Predictions of a model fitted to DFT for possibly hypothetical materials

- CaNa<sub>2</sub>Si<sub>2</sub>O<sub>6</sub> (Fdd2): ML-DFT (r2SCAN) electronic permittivity by r2SCAN 2.52
- BSCl (P2<sub>1</sub>3): ML-DFT (r2SCAN) electronic permittivity by r2SCAN 3.15
- TiLaSbO<sub>6</sub> (Pna2<sub>1</sub>): ML-r2SCANh electronic permittivity 4.44
- RaOHBr (Pnma): ML-DFT (r2SCAN) electronic permittivity 3.04
- PbLi<sub>2</sub>SiSe<sub>4</sub> (Cm): ML-r2SCAN and r2SCAN+rVV10 electronic permittivity 7.01
- ZnGaCN<sub>3</sub> (P222<sub>1</sub>): ML-hybrid DFT (HSE06) electronic permittivity 4.11
- MoCoF<sub>6</sub> (R-3): ML-hybrid DFT (HSE06) electronic permittivity 2.60
- V<sub>3</sub>FeGa<sub>2</sub>O<sub>8</sub> (R-3m): ML-r2SCAN+U and HSE06 electronic permittivity 4.87